Ba₂RhSi₃ (P6₃/mmc)
functional: ML-r2SCAN
dip position in the reflection spectrum: 527 nm

Zr2Co6B (Fm-3m)
functional: ML-r2SCAN
dip position in the reflection spectrum: 506 nm

intermetallic CaZnGa₂ (P2₁/m)
functional: ML-r2SCAN
dip position in the reflection spectrum: 598 nm

Nb₃NdB (niobium neodymium boride) (Pm3̄m)
functional: ML-r2SCAN
dip position in the reflection spectrum: 531 nm

Sr₅CaF₆ (strontium calcium fluoride) (Immm)
functional: ML-r2SCAN
dip position in the reflection spectrum: 467 nm

B₇GeHfZr₃ (P222₁)
functional: ML-r2SCAN
dip position in the reflection spectrum: 528 nm

intermetallic La₃Ag₄Mg₂ (C2/m)
functional: ML-r2SCAN
dip position in the reflection spectrum: 438 nm

Ba3Pd4Au4 (I-43m)
functional: ML-r2SCAN
dip position in the reflection spectrum: 491 nm

intermetallic VSn₄ (Im3̄m)
functional: ML-r2SCAN
dip position in the reflection spectrum: 528 nm

BaCrGa6Rh7 (I-4m2)
functional: ML-r2SCAN
dip position in the reflection spectrum: 508 nm

hafnium silicon selenide (P4/nmm)
functional: ML-r2SCAN
dip position in the reflection spectrum: 591 nm

intermetallic Zn₆GaTi₁₂ (P4̄m2)
functional: ML-r2SCAN
dip position in the reflection spectrum: 454 nm